Estimated by a model fitted to DFT

| crystal | theory | remark | ideal work of separation [J/m2] |
|---|---|---|---|
| Fm-3m Co(110) on I41/a CaWO4(112) | ML-predicted r2SCAN+rVV10 | this method failed a lab check: work of separation | 0.99 |
| SmRh(110)/IrGe(101) interface | ML-predicted r2SCAN+rVV10 | - | 3.02 |
| Amm2 SrNb6O16(010) on R-3m NaInSe2(01-12) | ML-predicted r2SCAN+rVV10 | - | 0.87 |
| TiRu(100)/TaON(11-1) interface | ML-predicted r2SCAN+rVV10 | this method failed a lab check: work of separation | 3.2 |
| MgB4(100)/MgTe(10-10) interface | ML-predicted r2SCAN+rVV10 | - | 0.75 |
| Mo2N(001) (anti-anatase structure)–Al(001) interface | ML-predicted r2SCAN+rVV10 | this method has passed no lab check, and failed one on pairs that react | 2.91 |
| Pm-3n Nb3Ge(110) on Pbcn CaNb2O6(010) | ML-predicted r2SCAN+rVV10 | this method failed a lab check: work of separation | 1.93 |
| hexagonal Co(10-10)/Sr2Sn(001) interface | ML-predicted r2SCAN+rVV10 | this method failed a lab check: work of separation | 1.97 |
| Pt3Ge(101)/Ti5Al2C3(0001) interface | ML-predicted r2SCAN+rVV10 | - | 5.14 |
| Pd4S(100)/Hf5Ge3(10-10) interface | ML-predicted r2SCAN+rVV10 | - | 4.78 |
| LaCu2(10-11)/TmTl(100) interface | ML-predicted r2SCAN+rVV10 | - | 2.24 |
| YZn(110)/K2PtS2(011) interface | ML-predicted r2SCAN+rVV10 | this method failed a lab check: work of separation | 0.9 |